Estimates for ideal, clean interfaces

L12 ScRh3(111) with a B1 LaBi(100) overlayer by ML-predicted r2SCAN+rVV10 -> work per unit area to separate the interface into two free surfaces 2.29 J m-2
P63/mmc Hf(10-10) on I4/mmm Sr4P2O(101) by ML-predicted r2SCAN+rVV10 (remark: this method failed a lab check: work of separation) -> work per unit area to separate the interface into two free surfaces 1.55 J m-2
Mg(0001)/MoB2(01−12) by ML-predicted r2SCAN+rVV10 (remark: this method has passed no lab check, and failed one on pairs that react) -> reversible work per unit area to separate the interface into two free surfaces 2.6 J m-2
rhombohedral RbTmO2(10-14) with a hexagonal YSi2(11-20) overlayer by ML-predicted r2SCAN+rVV10 (remark: this method failed a lab check: work of separation) -> work per unit area to separate the interface into two free surfaces 1.04 J m-2
half-Heusler NbFeSb(100) with an orthorhombic Ba3P4(110) overlayer by ML-predicted r2SCAN+rVV10 -> work per unit area to separate the interface into two free surfaces 1.97 J m-2
hexagonal V2AlC(0001) with a 1T-PtTe2(0001) overlayer by ML-predicted r2SCAN+rVV10 -> work per unit area to separate the interface into two free surfaces 2.37 J m-2
tetragonal YSi2(001) with a tetragonal CuMnAs(001) overlayer by ML-predicted r2SCAN+rVV10 -> work per unit area to separate the interface into two free surfaces 3.48 J m-2
cubic Ba2MgWO6(100) with a tetragonal SnF4(001) overlayer by ML-predicted r2SCAN+rVV10 -> work per unit area to separate the interface into two free surfaces 0.68 J m-2
cubic MgSe2(110) with a cubic ZnS(110) overlayer by ML-predicted r2SCAN+rVV10 -> work per unit area to separate the interface into two free surfaces 0.62 J m-2
tetragonal La2O2Te(103) with a hexagonal Co(0001) overlayer by ML-predicted r2SCAN+rVV10 (remark: this method failed a lab check: work of separation) -> work per unit area to separate the interface into two free surfaces 1.39 J m-2
P63/mmc Mg(0001) on Fm-3m VH2(111) by ML-predicted r2SCAN+rVV10 -> work per unit area to separate the interface into two free surfaces 1.61 J m-2
cubic KBr(100) with a tetragonal BaTiO3(100) overlayer by ML-predicted r2SCAN+rVV10 -> work per unit area to separate the interface into two free surfaces 0.46 J m-2